Task: estimate the ML-r2SCAN+rVV10 result for the Hf (0001)/1L-BiOI contact.
Answer: unrelaxed work of separation W_sep 1.00 J/m²

Q: What does ML-r2SCAN+rVV10 give for monolayer BiOBr on WSi2(110)?
A: The unrelaxed work of separation W_sep is 0.51 J/m².

Task: estimate the ML-r2SCAN+rVV10 result for the Nb (110)/1L-GaS contact.
Answer: unrelaxed work of separation W_sep 4.65 J/m²

Task: estimate the ML-r2SCAN+rVV10 result for monolayer InSe on TiSe2.
Answer: unrelaxed work of separation W_sep 0.24 J/m²